Estimates for ideal, clean interfaces

## cubic GeTe(110) on top of orthorhombic Rh$_{2}$S$_{3}$(010)
ML-r2SCAN+rVV10 results
interface separation energy: 1.05 J m⁻²

## trigonal SiTe$_{2}$(0001) on top of cubic Mo$_{3}$Ge(100)
ML-r2SCAN+rVV10 results
interface separation energy: 2.6 J m⁻²

## C15 YRh$_{2}$(111) on top of MAX-phase Ti$_{2}$AlN(0001)
ML-r2SCAN+rVV10 results
interface separation energy: 3.81 J m⁻²

## orthorhombic Cu$_{2}$GeTe$_{3}$(010) on top of α-Ga(100)
ML-r2SCAN+rVV10 results
interface separation energy: 0.65 J m⁻²

## P4/mcc NbTe4(100) on Immm V3B4(110)
ML-r2SCAN+rVV10 results
interface separation energy: 1.29 J m⁻²

## R-3m BaTiF6(01-12) on P43212 ZnP2(001)
ML-r2SCAN+rVV10 results
interface separation energy: 0.46 J m⁻²

## cubic LaPd$_{3}$(110) on top of α-Ti$_{2}$Se(010)
ML-r2SCAN+rVV10 results
interface separation energy: 2.96 J m⁻²

## P4/mcc TaTe4(100) on C2/c Y2SiO5(10-1)
ML-r2SCAN+rVV10 results
remark: this method failed a lab check: work of separation
interface separation energy: 0.36 J m⁻²

## I4/mcm Zr2Ni(110) on Cmcm HfGe2(010)
ML-r2SCAN+rVV10 results
interface separation energy: 3.76 J m⁻²

## RuAl(110)/MoC(10$\bar{1}$1) interface
ML-r2SCAN+rVV10 results
remark: this method has passed no lab check, and failed one on pairs that react
work of interfacial separation per unit area: 3.95 J m⁻²

## fcc Pb(110) on top of cubic Rb$_{2}$SnCl$_{6}$(110)
ML-r2SCAN+rVV10 results
remark: this method failed a lab check: work of separation
interface separation energy: 0.25 J m⁻²

## cubic CoSi$_{2}$(111) on top of B2 VTc(111)
ML-r2SCAN+rVV10 results
interface separation energy: 4.21 J m⁻²

## cubic ScS(100) on top of cubic V$_{3}$Si(100)
ML-r2SCAN+rVV10 results
interface separation energy: 1.92 J m⁻²

## L12 VIr$_{3}$(100) on top of cubic Cu$_{3}$Au(111)
ML-r2SCAN+rVV10 results
interface separation energy: 4.25 J m⁻²

## Hf(0001)/Li$_{2}$CO$_{3}$(001) interface
ML-r2SCAN+rVV10 results
remark: this method failed a lab check: a work of adhesion's change between two substrates
work of interfacial separation per unit area: 0.48 J m⁻²

## orthorhombic Au$_{2}$O$_{3}$(100) on top of rhombohedral KLaO$_{2}$(0001)
ML-r2SCAN+rVV10 results
interface separation energy: 1.46 J m⁻²

## cubic Sc$_{3}$InN(100) on top of β′-NbRu(101)
ML-r2SCAN+rVV10 results
interface separation energy: 3.68 J m⁻²

## cubic Ca$_{3}$BiN(100) on top of cubic NaBr(110)
ML-r2SCAN+rVV10 results
interface separation energy: 0.46 J m⁻²

## hexagonal NbB$_{2}$(10$\bar{1}$1) on top of rhombohedral RbSmO$_{2}$(10$\bar{1}$4)
ML-r2SCAN+rVV10 results
remark: this method failed a lab check: work of separation
interface separation energy: 0.87 J m⁻²

## tetragonal BaNb$_{4}$O$_{6}$(001) on top of zinc-blende ZnTe(110)
ML-r2SCAN+rVV10 results
remark: this method failed a lab check: work of separation
interface separation energy: 0.55 J m⁻²

## Pm-3m TbHg(110) on F-43m GaP(110)
ML-r2SCAN+rVV10 results
remark: this method failed a lab check: work of separation
interface separation energy: 2 J m⁻²

## B2 TiRe(111) on top of fcc Pd(110)
ML-r2SCAN+rVV10 results
interface separation energy: 5.5 J m⁻²

## monoclinic SrAl$_{4}$O$_{7}$(100) on top of β-NaN$_{3}$(01$\bar{1}$2)
ML-r2SCAN+rVV10 results
interface separation energy: 0.45 J m⁻²

## hexagonal WB$_{2}$(0001) on top of tetragonal Pd$_{4}$S(001)
ML-r2SCAN+rVV10 results
interface separation energy: 5 J m⁻²

## Pnma ZrPtGe(001) on Fd-3m SrPd2(100)
ML-r2SCAN+rVV10 results
interface separation energy: 2.66 J m⁻²

## C15 MgCu$_{2}$(111) on top of antiperovskite Ti$_{3}$InN(111)
ML-r2SCAN+rVV10 results
interface separation energy: 3.41 J m⁻²

## Cmcm Pd3S(111) on I41/amd Sn(110)
ML-r2SCAN+rVV10 results
interface separation energy: 2.87 J m⁻²

## hexagonal Ru(10$\bar{1}$0) on top of rock-salt KI(110)
ML-r2SCAN+rVV10 results
remark: this method failed a lab check: work of separation
interface separation energy: 0.82 J m⁻²

## hexagonal Cd(0001) on top of orthorhombic HfSi$_{2}$(010)
ML-r2SCAN+rVV10 results
interface separation energy: 2.06 J m⁻²

## cubic TaN(100) on top of ε-ZnO$_{2}$H$_{2}$(001)
ML-r2SCAN+rVV10 results
remark: this method failed a lab check: work of separation
interface separation energy: 1.35 J m⁻²

## R-3m RbYS2(11-20) on R-3m MgAl2Se4(0001)
ML-r2SCAN+rVV10 results
interface separation energy: 0.25 J m⁻²

## monoclinic Nb$_{2}$Se$_{3}$(10$\bar{1}$) on top of Pu2C3-type Y$_{2}$C$_{3}$(110)
ML-r2SCAN+rVV10 results
interface separation energy: 1.83 J m⁻²